Estimated by a model fitted to DFT

ML-predicted r2SCAN+rVV10 gives IrF3(01-12) grown on K3AuO(110) a work of separation per unit area of 1.19 J m⁻².

ML-predicted r2SCAN+rVV10 predicts that Er(0001) grown on Pr2O2Te(101) (remark: this method failed a lab check: work of separation) has a work of separation per unit area of 1.35 J m⁻².

ML-predicted r2SCAN+rVV10 gives HoRh(111) grown on Bi2Te2S(0001) (remark: this method failed a lab check: work of separation) a work of separation per unit area of 1.86 J m⁻².

ML-predicted r2SCAN+rVV10 predicts that TaN(11-20) [P-6m2] grown on MgMoN2(0001) (remark: this method failed a lab check: work of separation) has a work of separation per unit area of 3.3 J m⁻².

ML-predicted r2SCAN+rVV10 gives Ta3B2(111) grown on PdGe(101) a work of separation per unit area of 3.49 J m⁻².

ML-predicted r2SCAN+rVV10 gives KErTe2(10-14) grown on Si(110) a work of separation per unit area of 0.81 J m⁻².

ML-predicted r2SCAN+rVV10 gives Ti3AlC(100) grown on ZrC(100) a work of separation per unit area of 2.75 J m⁻².

ML-predicted r2SCAN+rVV10 predicts that β-Co(111) grown on NbO(100) has a work of separation per unit area of 4.44 J m⁻².

ML-predicted r2SCAN+rVV10 gives BeF2(10-10) grown on AlN(10-10) a work of separation per unit area of 2.26 J m⁻².

ML-predicted r2SCAN+rVV10 predicts that MgCu2(110) grown on BaNb7O9(001) has a work of separation per unit area of 1.54 J m⁻².

ML-predicted r2SCAN+rVV10 predicts that P4/mmm CoPt(100) on I4/mmm Tb2O2Te(102) (remark: this method failed a lab check: work of separation) has a work of separation per unit area of 2.09 J m⁻².

ML-predicted r2SCAN+rVV10 predicts that P-6m2 NbN(10-10) on Fd-3m ZnRh2O4(110) (remark: this method failed a lab check: work of separation) has a work of separation per unit area of 1.95 J m⁻².

ML-predicted r2SCAN+rVV10 gives Ir(001) on ZnF2(110) (rutile structure) (remark: this method failed a lab check: a work of adhesion's change between two substrates) an interface separation energy of 0.8 J m⁻².

ML-predicted r2SCAN+rVV10 predicts that Al-ended Nb2AlC(0001) covered by Rh(111) (remark: this method has passed no lab check, and failed one on pairs that react) has an interface separation energy of 5.19 J m⁻².

ML-predicted r2SCAN+rVV10 predicts that P-6m2 TaN(10-11) on P42/mnm TaO2(100) has a work of separation per unit area of 2.7 J m⁻².

ML-predicted r2SCAN+rVV10 gives WP2(021) grown on Y2BiO2(001) a work of separation per unit area of 2.84 J m⁻².